Surrogate-model predictions

Within estimated r2SCAN+rVV10, the hexagonal SrPd5(0001)/rhombohedral RhF3(0001) interface (remark: this method failed a lab check: work of separation) is found to have an ideal work of separation of 2.6 J m⁻².
Fm-3m Co2FeAl(111) on I4/mmm Pt2Si(112) was studied in estimated r2SCAN+rVV10, where its ideal work of separation equals 3.5 J m⁻².
Pnnm CuSe2(001) on Pnma MoGe2(001) was studied in estimated r2SCAN+rVV10, where its ideal work of separation equals 2.4 J m⁻².
the cubic Ir(110)/α-Co2Si(100) interface was studied in estimated r2SCAN+rVV10, where its ideal work of separation equals 5.8 J m⁻².
the β-Ta2N(10-10)/cubic LaPb3(110) interface was studied in estimated r2SCAN+rVV10, where its ideal work of separation equals 2.2 J m⁻².
Within estimated r2SCAN+rVV10, the cubic Lu2Ti2O7(100)/cubic Y2Ti2O7(100) interface is found to have an ideal work of separation of 1.7 J m⁻².
Within estimated r2SCAN+rVV10, the rhombohedral B13C2(01-12)/face-centered cubic Al(111) interface is found to have an ideal work of separation of 2.8 J m⁻².
Within estimated r2SCAN+rVV10, the orthorhombic Cu2SnTe3(121)/tetragonal Ta5Si3(110) interface is found to have an ideal work of separation of 2.7 J m⁻².